compound  method  remark  mass density ρm [g cm⁻³]
amorphous Zr71Co29 oxide  ML-r²SCAN+rVV10  a learned potential made the glass  5.55
amorphous B29Fe45Ni26  ML-r2SCAN  a learned potential made the glass  7.48
(In2O3)0.379(GeO2)0.345(SnO2)0.152(SiO2)0.124 glass  ML-r²SCAN+rVV10  a learned potential made the glass  5.86
(BaO)0.684(Ta2O5)0.316 glass  ML-r²SCAN+rVV10  a learned potential made the glass  6.50